Machine-learning estimates, not calculations

Q: What does ML-predicted r²SCAN+rVV10 give for a Pt5Se4 (001)/InGaP2 (100) [zincblende (110)] stack (remark: this method failed a lab check: work of separation)?
A: The work of separation is 0.84 J/m².

Q: What does ML-predicted r²SCAN+rVV10 give for a NbGe2 (10-10)/MgCu2 (100) stack?
A: The work of separation is 2.66 J/m².

Task: estimate the ML-predicted r²SCAN+rVV10 result for a V5Si3 (100)/SnTe (110) stack (remark: this method failed a lab check: work of separation).
Answer: work of separation 2.62 J/m²

Task: estimate the ML-predicted r²SCAN+rVV10 result for a Pt2Ge (10-10)/Pt2Si (101) stack.
Answer: work of separation 2.9 J/m²

Task: estimate the ML-predicted r²SCAN+rVV10 result for a MoN (11-20)/Ba3P2O8 (0001) stack (remark: this method failed a lab check: work of separation).
Answer: work of separation 1.29 J/m²

Q: What does ML-predicted r²SCAN+rVV10 give for an YGe (001)/Pd2Si (10-10) stack?
A: The work of separation is 2.24 J/m².

Task: estimate the ML-predicted r²SCAN+rVV10 result for a TmAu (110)/ScB12 (110) stack.
Answer: work of separation 3.26 J/m²

Task: estimate the ML-predicted r²SCAN+rVV10 result for a CsAuCl3 (112)/Ca2Nb2O7 (110) stack.
Answer: work of separation 0.23 J/m²

Q: What does ML-predicted r²SCAN+rVV10 give for a NbP (001)/LaSF (001) stack (remark: this method failed a lab check: work of separation)?
A: The work of separation is 2.23 J/m².

Q: What does ML-predicted r²SCAN+rVV10 give for a SmRh (100)/AgAlSe2 (103) stack (remark: this method failed a lab check: work of separation)?
A: The work of separation is 2.31 J/m².

Task: estimate the ML-predicted r²SCAN+rVV10 result for a Pd16S7 (110)/TmMg (110) stack.
Answer: work of separation 3.74 J/m²

Task: estimate the ML-predicted r²SCAN+rVV10 result for a Ta5B6 (010)/rhombohedral MoS2 (0001) stack (remark: this method failed a lab check: work of separation).
Answer: work of separation 0.47 J/m²

Task: estimate the ML-predicted r²SCAN+rVV10 result for an In (101)/Ca2Si (001) stack (remark: this method failed a lab check: work of separation).
Answer: work of separation 1.3 J/m²

Task: estimate the ML-predicted r²SCAN+rVV10 result for a KLaO2 (0001)/rhombohedral MoS2 (0001) stack.
Answer: work of separation 0.28 J/m²

Task: estimate the ML-predicted r²SCAN+rVV10 result for a Sc2C (01-11)/Th (100) stack.
Answer: work of separation 1.97 J/m²

Task: estimate the ML-predicted r²SCAN+rVV10 result for I41/amd Sn(100) on R3m GeTe(11-20) (remark: this method failed a lab check: work of separation).
Answer: work of separation 0.69 J/m²

Task: estimate the ML-predicted r²SCAN+rVV10 result for a CaZnF4 (001)/YTaO4 (001) stack.
Answer: work of separation 2.1 J/m²

Q: What does ML-predicted r²SCAN+rVV10 give for a ZrSi (010)/CsPbF3 (100) stack (remark: this method failed a lab check: work of separation)?
A: The work of separation is 0.71 J/m².

Q: What does ML-predicted r²SCAN+rVV10 give for P6222 TaGe2(0001) on Pnnm Pd2B(101)?
A: The work of separation is 2.76 J/m².

Task: estimate the ML-predicted r²SCAN+rVV10 result for Fm-3m Na2O(110) on P212121 Ag2GeO3(001).
Answer: work of separation 1.47 J/m²

Q: What does ML-predicted r²SCAN+rVV10 give for Pbcn W2C(101) on P42/mnm NiF2(100) (remark: this method failed a lab check: work of separation)?
A: The work of separation is 1.3 J/m².

Q: What does ML-predicted r²SCAN+rVV10 give for a MgPd (111)/tetragonal GeO2 (100) stack (remark: this method failed a lab check: work of separation)?
A: The work of separation is 1.54 J/m².

Q: What does ML-predicted r²SCAN+rVV10 give for Pm-3n Nb3Pt(110) on I23 Bi12SiO20(110) (remark: this method failed a lab check: work of separation)?
A: The work of separation is 3.35 J/m².

Q: What does ML-predicted r²SCAN+rVV10 give for an Ag (111)/Au (100) stack?
A: The work of separation is 2.36 J/m².

Task: estimate the ML-predicted r²SCAN+rVV10 result for an YPt3 (110)/Au (100) stack.
Answer: work of separation 3.32 J/m²

Q: What does ML-predicted r²SCAN+rVV10 give for Fm-3m Al(110) on I-42d CuInS2(110) (remark: this method failed a lab check: work of separation)?
A: The work of separation is 1.22 J/m².

Q: What does ML-predicted r²SCAN+rVV10 give for a ZrTe (10-10)/CsCl (110) stack (remark: this method failed a lab check: work of separation)?
A: The work of separation is 0.25 J/m².

Task: estimate the ML-predicted r²SCAN+rVV10 result for an YP (100)/Cs2S3 (010) stack (remark: this method failed a lab check: work of separation).
Answer: work of separation 0.41 J/m²

Q: What does ML-predicted r²SCAN+rVV10 give for Cmcm NbB(001) on I41/amd Mo2N(001)?
A: The work of separation is 4.08 J/m².

Task: estimate the ML-predicted r²SCAN+rVV10 result for a Co2Si (100)/TiSe2 (0001) stack.
Answer: work of separation 1.8 J/m²

Task: estimate the ML-predicted r²SCAN+rVV10 result for the interface between Ti (0001) and CoSi2 (110) (remark: this method has passed no lab check, and failed one on pairs that react).
Answer: work of separation 4.61 J/m²

Task: estimate the ML-predicted r²SCAN+rVV10 result for a SrCaGe (001)/hexagonal MoS2 (0001) stack.
Answer: work of separation 0.77 J/m²